- monolayer WSe2 on IrTe2: ML-r2SCAN+rVV10 with HSE06 band edges (remark: this method failed a lab check) Schottky barrier height for electrons 1.24 eV
- gallium(010) contact to ML platinum diselenide: ML-r2SCAN+rVV10 with HSE06 band edges (remark: this method failed a lab check) Schottky barrier height for electrons 0.89 eV
- monolayer BiOBr on Ta2Se: ML-r2SCAN+rVV10 with HSE06 band edges (remark: this method failed a lab check) Schottky barrier height for electrons -0.41 eV
- monolayer WS2 on ZrSiTe: ML-r2SCAN+rVV10 with HSE06 band edges (remark: this method failed a lab check) Schottky barrier height for electrons 1.14 eV
- ruthenium dioxide (110) contact to ML h-BN: ML-r2SCAN+rVV10 with HSE06 band edges (remark: this method failed a lab check) Schottky barrier height for electrons 3.92 eV
- osmium(10-10) contact to ML germanium selenide: ML-r2SCAN+rVV10 with HSE06 band edges (remark: this method failed a lab check) Schottky barrier height for electrons 0.76 eV
- vanadium(100) contact to ML zirconium nitride chloride: ML-r2SCAN+rVV10 with HSE06 band edges (remark: this method failed a lab check) Schottky barrier height for electrons -0.20 eV
- vanadium diselenide contact to ML antimony telluride: ML-r2SCAN+rVV10 with HSE06 band edges (remark: this method failed a lab check) Schottky barrier height for electrons 0.42 eV